README: all listed values are machine-learned estimates of what the stated method would give and should not be cited as calculations or measurements. Some random noise has been added.

According to ML-predicted HSE06, the binding energy (energy released when two neutral defects form a neutral pair) for BN (F-43m) with the S_N substitutional defect sitting right next to Se occupying one N site equals 1.0 eV.
The ML-predicted HSE06 result for the neutral-state binding energy of the H interstitial directly beside Bi substituting for O in Y2O3 is 2.63 eV.
In this work, the neutral binding energy (referenced to the two isolated neutral defects, positive if pairing is favoured) for a single Co interstitial next to one P atom in place of a host Ti atom in tetragonal SrTiO3 at the ML-predicted HSE06 level is 1.05 eV.
ML-predicted HSE06 puts the pair binding strength (energy by which the neutral pair lies below its separate neutral constituents) for Cd at a site normally held by Mo and an extra Mn atom on the monolayer in adjacent positions in the monolayer MoSe2 lattice at 2.50 eV.
As for Be on the Mo sublattice immediately neighbouring the Cu adatom in monolayer MoSe2, the neutral-state binding energy with ML-predicted HSE06 comes out at about 2.5 eV.
Note that the ML-predicted HSE06 binding energy (separated minus paired, all defects neutral) for La occupying one Ga site and Co at an interstitial site in adjacent positions in the GaP lattice is 0.8 eV.
Checked the ML-predicted HSE06 pair binding energy (neutral charge states, negative if unbound) for a pair of adjacent defects in cubic BN comprising P substituting for N and In substituting for B and got -0.8 eV.
Method: ML-predicted HSE06; property: neutral-pair binding energy; structure: a complex of the Ru_i defect and C at an interstitial site at nearest-neighbour separation in BAs; value: 2.4 eV.
The ML-predicted HSE06 result for the pair binding energy (energy of the isolated neutral defects minus that of the neutral pair) of the O_i defect next to the Li_i defect in zinc-blende GaAs is 1.0 eV.
The predicted neutral-pair binding energy for Ni at a site normally held by Ga as a nearest neighbour of Se substituting for As in GaAs, using ML-predicted HSE06, is 0.6 eV.
